Note: every value here is a machine-learned estimate of the named method's result; none was calculated or measured. Some random noise has been added.

With the ML-predicted r2SCAN meta-GGA functional, the work of separation for Ru(0001) in contact with TaB(111) across an interface containing 3.3e14 hydrogen atoms per square centimetre (remark: not checked against measurements) works out to 4.1 J/m2.
[ML-predicted HSE06 hybrid DFT] The binding energy (positive if they attract) (between neutral defects) for substitutional Fe complexed with substitutional Nb in α-germanium is 2.3 eV.
Property: separation energy per unit area (after relaxation, impurity kept on the side that minimizes the energy); system: the interface between Zn(0001) and AlF3(11-20) containing a sheet density of 6.5e14 sulfur atoms per cm² (remark: not checked against measurements); ML-predicted r2SCAN meta-GGA value: about 0.4 J/m2.
The relaxed work of adhesion for an interface holding hydrogen impurities at 9.6e14 cm⁻² between Ta(110) and bixbyite-structured In2O3(110) (remark: not checked against measurements), according to ML-predicted r2SCAN meta-GGA, is 2.0 J/m2.
Entry for the Mg(0001)/Ti2N(111) interface after the addition of hydrogen at an areal density of 11.7 nm^-2 (remark: not checked against measurements): ML-predicted r2SCAN meta-GGA film-substrate work of separation (including relaxation, with the impurity remaining on the surface where it is more stable) = 1.0 J/m2.
Our ML-predicted r2SCAN meta-GGA estimate of the segregation energy per atom (most stable interface position minus a position inside the semiconductor) for an interface between ZrSi and Ge(110) containing the S_i defect (remark: an idealized interface) is -2.8 eV.
[ML-predicted HSE06 hybrid DFT] The binding energy E_b for neutral defects (energy released on pairing) for the Al_i–La_Ge pair in diamond-cubic Ge (Fd-3m) is 2.35 eV.
The ML-predicted HSE06 hybrid DFT trap binding energy (last interstitial only, all species neutral, positive if trapped) for the defect in diamond cubic Si (Fd-3m) made by adding a single fluorine interstitial to the SV complex is about 2.75 eV.
Within the ML-predicted r2SCAN meta-GGA approximation, the minimum segregation energy (interface minus semiconductor interior, at the most favourable site) for hafnium at an interstitial site at an interface site in the ScGe (CrB type)/Si(110) stack (remark: an idealized interface) takes the value about -2.5 eV.
[ML-predicted HSE06 hybrid DFT] The pairing energy for neutral defects (positive means attraction) for aluminum at the germanium position adjacent to carbon at the silicon position in zinc-blende Si0.5Ge0.5 (ordered alloy phase) is 0.52 eV.
The ML-predicted r2SCAN meta-GGA data give the segregation energy per atom (most stable interface position minus a position inside the semiconductor) for the platinum interstitial at an interface site in the Sb/Si(110) stack (remark: an idealized interface) as -1.0 eV.
